ML-r2SCAN predicts that monoclinic AlCuFeW (Cm) has a cohesive energy with SOC of 4.92 eV/atom.